Surrogate-model predictions

[estimated r²SCAN+rVV10] cubic Au(111) deposited on cubic Po(100): work per unit area to separate the interface into two free surfaces = 1.1 J/m²
[estimated r²SCAN+rVV10] cubic Ag(100) deposited on tetragonal Mo2N(100): work per unit area to separate the interface into two free surfaces = 2.6 J/m²
[estimated r²SCAN+rVV10] P-6m2 MoP(10-10) on R-3m RbHoSe2(0001) (remark: this method failed a lab check: work of separation): work per unit area to separate the interface into two free surfaces = 0.4 J/m²
[estimated r²SCAN+rVV10] cubic Ta(111) deposited on tetragonal TiAlN2(001) [rock salt (100)]: work per unit area to separate the interface into two free surfaces = 3.1 J/m²
[estimated r²SCAN+rVV10] Pm-3m CuAu3(111) on P6222 NbGe2(0001): work per unit area to separate the interface into two free surfaces = 2.6 J/m²
[estimated r²SCAN+rVV10] I4/mcm Pt3Ge(101) on I4/mmm In(101): work per unit area to separate the interface into two free surfaces = 2.5 J/m²
[estimated r²SCAN+rVV10] cubic Bi2Ir2O7(110) deposited on cubic GeTe(110) (remark: this method failed a lab check: work of separation): work per unit area to separate the interface into two free surfaces = 1.5 J/m²
[estimated r²SCAN+rVV10] orthorhombic NiB(010) deposited on cubic RbBr(100) (remark: this method failed a lab check: work of separation): work per unit area to separate the interface into two free surfaces = 0.4 J/m²
[estimated r²SCAN+rVV10] cubic InTe(100) deposited on cubic La(111): work per unit area to separate the interface into two free surfaces = 2.1 J/m²
[estimated r²SCAN+rVV10] orthorhombic ZrSi2(010) deposited on cubic Ir(111): work per unit area to separate the interface into two free surfaces = 5.2 J/m²
[estimated r²SCAN+rVV10] tetragonal MnPt(101) deposited on tetragonal V3B2(100): work per unit area to separate the interface into two free surfaces = 4.3 J/m²
[estimated r²SCAN+rVV10] P63cm YInO3(10-10) on P4/nmm ThOS(001): work per unit area to separate the interface into two free surfaces = 0.8 J/m²